Surrogate-model predictions

When C<sub>i</sub> migration in θ-aluminium oxide (neutral charge state) is calculated with estimated r²SCAN, the migration barrier is 1.36 eV. When Sn on Si's site next to interstitial Fe in diamond cubic Si (Fd-3m) is calculated with estimated HSE, the binding energy (positive if they attract) (Sn_Si(0) + Fe_i(+1) → Sn_Si–Fe_i(+1)) is 0.04 eV. We ran ML-HSE on a defect pair of Zr-site Sn and Zr-site Hf in monoclinic zirconium oxide and found that its binding energy (positive if they attract) (Fermi level at the conduction band's bottom) is 0.01 eV. We ran ML-predicted HSE on Sn on Si's site next to Ti on Si's site in 4H-SiC (P63mc) and found that its binding energy (positive if they attract) (Sn_Si(0) + Ti_Si(0) → Sn_Si–Ti_Si(0)) is -0.01 eV. We ran ML-predicted HSE on a defect pair of Si-site P and Si-site Fe in β-trisilicon tetranitride (No. 176) (remark: shallow levels aren't counted) and found that its transition level below conduction band (+1/0) is 5.26 eV. We ran ML-HSE on a defect pair of La-site W and O-site As in hexagonal lanthanum(III) oxide and found that its binding energy (positive if they attract) (As_O(-1) + W_La(+2) → As_O–W_La(+1)) is 1.76 eV. When a defect pair of Hf-site W and Hf-site Si in hafnium dioxide (No. 29) is calculated with estimated HSE, the binding energy (positive if they attract) (Si_Hf(-2) + W_Hf(-4) → Si_Hf–W_Hf(-6)) is -0.66 eV. We ran ML-estimated HSE on a defect pair of a Zn interstitial and Zn-site Sn in zinc monoxide and found that its binding energy (positive if they attract) (Fermi level at the conduction band's bottom) is 0.05 eV. We ran ML-r²SCAN on La migration by the vacancy mechanism in C (Fd-3m) (diamond-cubic, on C's site, paired with a vacancy of C, charge -1) and found that its migration barrier is 9.82 eV. We ran ML-HSE on C on O's site next to Te on O's site in bixbyite In2O3 (Ia-3) (remark: shallow levels aren't counted) and found that its transition level above valence band (+4/+2) is 2.06 eV. When Ge migration by the interstitial mechanism in GaAs (F-43m) (zinc-blende, charge +4) is calculated with ML-estimated HSE, the migration barrier is 1.74 eV. We ran ML-predicted HSE on a defect pair of Ce-site As and Ce-site Ag in ceria (cerium(IV) oxide) and found that its binding energy (positive if they attract) (Ag_Ce(-3) + As_Ce(-1) → Ag_Ce–As_Ce(-4)) is 0.17 eV. When a defect pair of Ge-site Ta and Ge-site Li in rutile germanium oxide (No. 136) is calculated with surrogate HSE (remark: shallow levels aren't counted), the transition level above valence band (+2/+1) is 0.08 eV. When a defect pair of O-site Ga and Mg-site Fe in magnesium monoxide is calculated with estimated HSE, the binding energy (positive if they attract) (Fe_Mg(-1) + Ga_O(-1) → Fe_Mg–Ga_O(-2)) is 0.93 eV. When V<sub>O</sub>-mediated Cl<sub>O</sub> diffusion in bixbyite scandium(III) oxide (3+ charge state) is calculated with ML-predicted r²SCAN, the migration barrier is 2 eV. When Se on S's site next to interstitial O in 2H-MoS2 (P63/mmc) is calculated with estimated HSE, the binding energy (positive if they attract) (between neutral defects) is -0.07 eV. When a defect pair of Ga-site Ti and an In antisite on the Ga site in indium gallium zinc oxide (No. 10) (alloy in an ordered configuration) is calculated with ML-HSE, the binding energy (positive if they attract) (Fermi level at mid-gap) is 0.04 eV. When a defect pair of a Na interstitial and Be-site Ga in alpha-beryllium monoxide is calculated with ML-estimated HSE, the binding energy (positive if they attract) (between neutral defects) is 3.39 eV. When La on Al's site next to interstitial H in wurtzite AlN (P63mc) is calculated with surrogate HSE, the binding energy (positive if they attract) (La_Al(0) + H_i(-1) → La_Al–H_i(-1)) is 0.34 eV. When Li migration by the interstitial mechanism in InGaAs2 (P-4m2) (ordered zinc-blende, charge +1) is calculated with estimated r²SCAN, the migration barrier is 0.47 eV. When Cl on O's site next to K on Ti's site in anatase TiO2 (I41/amd) is calculated with ML-predicted HSE, the binding energy (positive if they attract) (Cl_O(+1) + K_Ti(-3) → Cl_O–K_Ti(-2)) is 0.71 eV. We ran ML-r²SCAN on Si migration by the vacancy mechanism in CaF2 (Fm-3m) (fluorite-type, on Ca's site, paired with a vacancy of Ca, charge 0) and found that its migration barrier is 2.03 eV. We ran ML-predicted HSE on Co<sub>i</sub> migration in zinc-blende ZnS (neutral charge state) and found that its migration barrier is 0.41 eV. We ran ML-estimated HSE on a defect pair of a Zr interstitial and Hf-site Sc in hafnium zirconate (No. 7) (alloy in an ordered configuration) and found that its binding energy (positive if they attract) (between neutral defects) is 4.27 eV. When interstitial F next to interstitial K in wurtzite GaN (P63mc) is calculated with ML-predicted HSE, the binding energy (positive if they attract) (between neutral defects) is 3.39 eV. We ran estimated r²SCAN on C<sub>i</sub> migration in ordered zinc-blende SiGe (2- charge state) and found that its migration barrier is 0.83 eV. We ran ML-r²SCAN on Ga<sub>i</sub> migration in α-quartz silicon(IV) oxide (3+ charge state) and found that its migration barrier is 0.19 eV. When a defect pair of P-site Se and a Ga antisite on the P site in gallium monophosphide is calculated with surrogate HSE, the binding energy (positive if they attract) (Ga_P(0) + Se_P(+1) → Ga_P–Se_P(+1)) is 0.13 eV. When V<sub>O</sub>-mediated S<sub>O</sub> diffusion in rhombohedral lithium metatantalate (neutral charge state) is calculated with ML-estimated r²SCAN, the migration barrier is 3.47 eV. We ran ML-predicted HSE on Ar<sub>i</sub> migration in zircon-type hafnium(IV) silicate (2- charge state) and found that its migration barrier is 0.63 eV. When a defect pair of Zr-site Nb and Si-site Mg in zirconium(IV) silicate (No. 141) is calculated with ML-estimated HSE, the binding energy (positive if they attract) (Fermi level at the valence band's top) is 0.11 eV. We ran ML-HSE on a defect pair of O-site N and Sn-site Ag in tetragonal rutile tin(IV) oxide and found that its binding energy (positive if they attract) (between neutral defects) is 2.32 eV.